Task: estimate the ML-r2SCAN+rVV10 with HSE06 band edges result for the zircon-type TaBO4 (110)/hexagonal InN (10-10) interface.
Answer: valence band step from the substrate to the film -2.62 eV

Task: estimate the ML-r2SCAN+rVV10 with HSE06 band edges result for the hexagonal BN (0001)/tetragonal AgGaS2 (101) interface.
Answer: valence band step from the substrate to the film -0.60 eV

Task: estimate the ML-r2SCAN+rVV10 with HSE06 band edges result for the cubic SrS (100)/tetragonal InGaAs2 (100) [zincblende (110)] interface.
Answer: valence band step from the substrate to the film -1.50 eV

Q: What does ML-r2SCAN+rVV10 with HSE06 band edges give for the hexagonal WSe2 (0001)/InSe (0001) [P63/mmc] interface?
A: The valence band step from the substrate to the film is 0.57 eV.